Approximate values: calculated results with some random noise added.

When the tantalum–oxygen complex (Ta_Zr–O_i) in baddeleyite (ZrO2) is treated with approximate HSE06, the complex binding energy (neutral defects, energy cost of separating the pair) is 1.47 eV.
With exchange and correlation described by approximate HSE06, the complex binding energy (neutral defects, energy cost of separating the pair) for the arsenic–magnesium complex (As_Si–Mg_Si) in 4H-SiC (P6_3mc) is 2.63 eV.
The value we adopt for the approximate HSE06 complex binding energy (neutral defects, energy cost of separating the pair) of Ca on Zr's site next to La on Zr's site in monoclinic ZrO2 (P21/c) (remark: the host may rearrange around Ca_Zr–La_Zr(0); the host may rearrange around Ca_Zr(0)) is 0.9 eV.
We consider the sulfur–vacancy complex (S_P–V_P) in zinc-blende GaP (remark: the host may rearrange around S_P–v_P(0); S_P–v_P can rearrange into a lower defect; v_P can rearrange into a lower defect), for which the approximate HSE06 complex binding energy (neutral defects, energy cost of separating the pair) is 1.46 eV.
For the carbon–titanium complex (C_Al–Ti_Al) in α-Al2O3 (remark: C_Al–Ti_Al(0) has rearranged away from the named sites), approximate HSE06 gives the complex binding energy (neutral defects, energy cost of separating the pair) as 1.37 eV.
